The (221) surface of Th3Np6H7N6F14 (P-1, #2) was studied in ML-r2SCAN+rVV10, where its ionization potential equals 3.57 eV.
Within ML-r2SCAN, the (100) surface of SrTe (Fm-3m) is found to have an ionization potential of 4.73 eV.
The (001) surface of CsLaTe4 (P4/nbm, #125) was studied in ML-r2SCAN+rVV10, where its ionization potential equals 1.40 eV.
The (001) surface of Bi2HgO4 (C2/m, #12) was studied in ML-r2SCAN, where its ionization potential equals 5.65 eV.
Within ML-r2SCAN, the (110) surface of C10H8BrN (P21/c, #14) is found to have an ionization potential of 5.53 eV.
The (001) surface of Ba2Ca2MgSi2N6 (C2/c, #15) was studied in ML-r2SCAN, where its ionization potential equals 2.14 eV.
Within ML-r2SCAN, the (001) surface of Ca3Ta4O12F2 (P21/c, #14) is found to have an ionization potential of 6.74 eV.
The (100) surface of SrZr2O5 (Cmmm, #65) was studied in ML-r2SCAN, where its ionization potential equals 5.25 eV.
Within ML-r2SCAN, the (110) surface of Sr2V(PO4)3 (C2/c) is found to have an ionization potential of 7.00 eV.
Within ML-r2SCAN, the (110) surface of AgScHfO2S2 (P4122) is found to have an ionization potential of 5.82 eV.
Within ML-r2SCAN+D4, the (010) surface of SnMgO3 (P21/c, #14) is found to have an ionization potential of 6.60 eV.
Within ML-r2SCAN, the (11-3) surface of SnMo5O8 (P21/c, #14) is found to have an ionization potential of 4.61 eV.
Within ML-r2SCAN, the (101) surface of Ca7MgTi16O40 (Fmm2) is found to have an ionization potential of 6.64 eV.
The (010) surface of Mn3Se2S (Cc) was studied in ML-r2SCAN, where its ionization potential equals 5.87 eV.
Within ML-r2SCAN, the (321) surface of As3N5 (I-43m, #217) is found to have an ionization potential of 5.69 eV.
Within ML-r2SCAN, the (001) surface of Ni7Co2O10 (P-1, #2) is found to have an ionization potential of 4.78 eV.
The (001) surface of LuNbO4 (C2/c, #15) was studied in ML-r2SCAN, where its ionization potential equals 7.55 eV.
The (100) surface of Mg5N2Se2 (Pbam) was studied in ML-r2SCAN+rVV10, where its ionization potential equals 4.68 eV.
Within ML-r2SCAN+rVV10, the (110) surface of SnO2 (Ibam, #72) is found to have an ionization potential of 8.04 eV.
The (121) surface of PtS (P42/m, #84) was studied in ML-r2SCAN+rVV10, where its ionization potential equals 5.68 eV.
Within ML-r2SCAN, the (102) surface of SrSb2FeS5 (I4/mcm, #140) is found to have an ionization potential of 4.69 eV.
Within ML-r2SCAN+rVV10, the (0001) surface of Bi2HgTe4 (R-3m, #166) is found to have an ionization potential of 5.42 eV.
Within ML-r2SCAN+U, the (20-1) surface of Y3FeAl2O9 (C2/m, #12) is found to have an ionization potential of 5.81 eV.
The (100) surface of Ta2O3At4 (C2/c, #15) was studied in ML-r2SCAN+D4, where its ionization potential equals 5.36 eV.
The (110) surface of GdTa3O9 (P21/m) was studied in ML-r2SCAN, where its ionization potential equals 6.85 eV.
The (110) surface of Cs2NiS2 (C2/m, #12) was studied in ML-r2SCAN, where its ionization potential equals 2.60 eV.
The (10-10) surface of La2Ti4O11 (P63) was studied in ML-r2SCAN, where its ionization potential equals 6.88 eV.
Within ML-r2SCAN+U+rVV10, the (010) surface of CsCrTcO7 (Cmc21) is found to have an ionization potential of 7.11 eV.
Within ML-r2SCAN+rVV10, the (0001) surface of AgGd(CO3)2 (R-3, #148) is found to have an ionization potential of 5.69 eV.
The (021) surface of Lu2Ge2O7 (C2/m, #12) was studied in ML-r2SCAN, where its ionization potential equals 6.93 eV.
The (001) surface of K3In(AsO4)2 (C2/m, #12) was studied in ML-r2SCAN, where its ionization potential equals 5.76 eV.
The (110) surface of PbBeO2 (I-42d, #122) was studied in ML-r2SCAN, where its ionization potential equals 5.17 eV.